Output of a DFT surrogate for real and hypothetical materials (not first-principles results)

Compound; Functional; Remark; Work per unit area to separate the interface into two free surfaces [J/m^2]
film of Ti5Te4(100) on monoclinic MoTe2(001); ML-r2SCAN+rVV10; this method failed a lab check; 0.24
film of PrScO3(101) on HgCdTe2(100) [zincblende (110)]; ML-r2SCAN+rVV10; this method failed a lab check; 0.70
Im-3m Li(110) on P4/nbm BaAl2Te4(100); ML-r2SCAN+rVV10; this method failed a lab check; 0.67
P63/mmc Mg(0001) on F-43m GaN(110); ML-r2SCAN+rVV10; this method failed a lab check; 1.75
Fm-3m ZrO2(111) on Fd-3m MgAl2O4(100), fit 2; ML-r2SCAN+rVV10; this method failed a lab check; 2.52
film of LaPd3(111) on Nb3Au(111); ML-r2SCAN+rVV10; this method failed a lab check; 3.27
film of MgO(100) on CoGe(001); ML-r2SCAN+rVV10; this method failed a lab check; 1.18
film of PdSb2(100) on LaYO3(100); ML-r2SCAN+rVV10; this method failed a lab check; 0.79
film of Co2AlSi2(01-11) on KDyS2(10-11); ML-r2SCAN+rVV10; this method failed a lab check; 0.69
film of CuAl(10-1) on monoclinic ZrS(20-1); ML-r2SCAN+rVV10; this method failed a lab check; 1.72
film of MgF2(110) on TiSi(210); ML-r2SCAN+rVV10; this method failed a lab check; 0.72
film of LaYO3(100) on BaO(100); ML-r2SCAN+rVV10; this method failed a lab check; 0.76
film of YTaO4(001) on Cu(111), fit 2; ML-r2SCAN+rVV10; this method failed a lab check; 1.15
film of ε-GaSe(0001) on LaYO3(100); ML-r2SCAN+rVV10; this method failed a lab check; 0.33
P-62m TaN(10-10) on P63/mmc NiSb(0001); ML-r2SCAN+rVV10; this method failed a lab check; 3.75
film of rhombohedral LaAlO3(01-12) on AlF3(10-14); ML-r2SCAN+rVV10; this method failed a lab check; 1.93